Surrogate-model predictions for known or invented materials.

We ran ML-r²SCAN on AsCs2Ga2O9Ta (No. 11) and found that its energy of formation is -2.2 eV/atom.

We ran ML-r2SCAN+rVV10 on Ba6CuSb2 (No. 189) and found that its energy of formation is -0.7 eV/atom.

When AlCuIrMg3Pr3 (No. 174) is calculated with ML-r²SCAN, the energy of formation is -0.4 eV/atom.

When K2Mo2O5(Ca2O4)2·2H2O (No. 14) is calculated with ML-r2SCAN+U+rVV10, the energy of formation is -2.2 eV/atom.

We ran ML-r2SCAN+rVV10 on Be2CdSe3 (No. 5) and found that its energy of formation is -0.8 eV/atom.

We ran ML-r2SCAN+rVV10 on GaPo2Y (No. 166) and found that its energy of formation is -0.8 eV/atom.

We ran ML-r²SCAN on Al4Au3Cr4Si6 (No. 1) and found that its energy of formation is -0.1 eV/atom.

When Cr5W11 (No. 6) is calculated with ML-r²SCAN, the energy of formation is 0.1 eV/atom.

When CaNd3VO8 (Cmcm) is calculated with ML-r²SCAN, the energy of formation is -3.4 eV/atom.

When CsLaIn2Br4Cl2 (Pc) is calculated with ML-r2SCAN+rVV10, the energy of formation is -1.7 eV/atom.

We ran ML-r2SCAN+rVV10 on Ag2HfI6 (No. 148) and found that its energy of formation is -0.7 eV/atom.

We ran ML-r²SCAN on Sc3SnO2N2 (P4/mmm) and found that its energy of formation is -2.4 eV/atom.